formula	space group	case	functional	remark	result
ZnO(0001) covered by CaGe2	-	-	ML-r2SCAN with HSE06 band edges	this method failed a lab check	n-SBH -0.32 eV
BaSr3Hf4O12	P4/mmm	vacancy-mediated Ba self-diffusion, ion charge: 2, path: the easiest	ML-r2SCAN on a learned potential's paths	-	migration energy ΔEm 4.36 eV
HfSc7Si14N2	C2/m	vacancy-mediated Si self-diffusion, path: the easiest	ML-r2SCAN on a learned potential's paths	-	migration energy ΔEm 0.65 eV
amorphous La0.49Si0.34Ti0.17O1.755	-	-	an ML model of a learned potential	-	volumetric mass density 4.79 g cm⁻³
1L WSSe (S side down)/Ag(100) interface	-	-	ML-r2SCAN+rVV10 with HSE06 band edges	this method failed a lab check	n-SBH 0.39 eV
magnesium telluride	F-43m	F at the Te position (F_Te)	ML-r2SCAN+rVV10 with HSE06 band edges	further charges may be stable	charge-state transition level (0/−) referenced to the VBM 2.39 eV
Nb4AuSiC2	P-6m2	(11-22)-oriented surface	ML-r2SCAN	-	r²SCAN ΔE_ads(N) -1.97 eV
AgP	Fm-3m	-	ML-r2SCAN, quasi-harmonic to first order	-	direction-averaged linear expansion coefficient αL(300 K) computed with the r2SCAN functional 18.4 ppm/°C